Cd3HgSe4 [P-43m], Cd vacancy diffusion, ion charge: 2, path: the easiest / ML-r2SCAN+rVV10 on a learned potential's paths / E_m: 0.92 eV
CaO3Ra2 [P-3m1], O vacancy diffusion, ion charge: -2, path: the easiest / ML-r2SCAN on a learned potential's paths / E_m: 0.69 eV
iridium diphosphide [C2/c], Ir vacancy diffusion, path: the easiest / ML-r2SCAN on a learned potential's paths / E_m: 3.60 eV
C18Ga3Li7 [P3m1], C vacancy diffusion, path: the easiest / ML-r2SCAN+rVV10 on a learned potential's paths / E_m: 1.70 eV
C8Sb3Si3Y10 [Imma], Si_i migration, path: the easiest / ML-r2SCAN on a learned potential's paths / E_m: 0.82 eV
CoNi2Ti [Amm2], Ni vacancy diffusion, path: the easiest / ML-r2SCAN on a learned potential's paths / E_m: 1.28 eV
Mg2CdSe3 [F-43m], Se migration by the interstitial mechanism, path: the easiest / ML-r2SCAN+rVV10 on a learned potential's paths / E_m: 0.37 eV
Co10ThY [P6/mmm], Co_i migration, path: the easiest / ML-r2SCAN on a learned potential's paths / E_m: 0.56 eV